Machine-learning estimates, not calculations

Fm-3m Co2MnGa(110) on I41/amd YSi2(101) / ML-r2SCAN+rVV10 / separation work 3.04 J m⁻²